Estimates, from a fitted model

For each compound: ML-estimated enthalpy of formation ΔH_f [eV/atom]; ML-estimated thermal conductivity [W/(m K)]; ML-estimated atomic volume [Å³ per atom]; ML-estimated highest phonon frequency [cm⁻¹]
CsGdS4 (cesium gadolinium sulfide) -1.47 1.10 26.9 460
BaSeS4 -0.88 1.00 27.1 450
CaGe2Cl2O12 -0.99 2.20 13.90 1200
BiS0.1Se0.9I -0.36 0.59 31.8 230
Sr3N2 (strontium nitride) -0.70 2.41 22.8 430
In3GaSe4 (indium gallium selenide) -0.60 1.96 26.4 260
ZrB (zirconium boride) -0.84 41.2 13.51 650
Mg2ZnCoS4 (magnesium zinc cobalt sulfide) -1.21 3.26 20.7 380
As2Pd5 -0.41 10.4 15.18 240
Al13Tl3Te21 -0.60 0.79 32.4 390
In2Sb12Se9S12 -0.32 0.81 25.5 300
TbTe2 -1.35 18.0 28.6 160
OBi -1.03 17.1 17.99 390
Cs3Na(WO4)2 -2.34 1.03 20.5 920
RbNbCl6 (rubidium niobium chloride) -1.67 0.78 28.4 370
GdP6 (gadolinium phosphide) -0.56 3.65 20.2 520
intermetallic LiPb2 -0.22 36.9 25.0 190
V7N3 (vanadium nitride) -0.89 27.0 10.70 660
KPrFeSbO6 -2.35 3.76 12.96 740
LiGaH4 (lithium gallium hydride) (No. 62) -0.14 3.36 11.89 1900
intermetallic Al3Zr0.88Y0.12 -0.52 32.2 17.61 350
CsEr3I10 (cesium erbium iodide) -1.60 0.431 43.2 170
SrLiN (strontium lithium nitride) -0.60 3.42 17.35 610
Sm10Er8V8Ru -0.02 1.33 25.5 220
Li2ZnCuI6 (lithium zinc copper iodide) -0.90 0.76 33.4 280
intermetallic IrNi2 0.00 64 12.08 250
In5Te5F -0.59 0.64 30.5 230
intermetallic Mg2Ag -0.14 101 19.90 250
Na3MoN3 (sodium molybdenum nitride) (No. 9) -0.47 3.98 15.28 930
EuBrF -3.34 1.57 21.6 270
Al2FeLuO12Y4 -3.54 3.49 11.86 780
intermetallic Fe0.63Ni0.32Co0.0485Pd0.0015 -0.04 48.7 11.89 300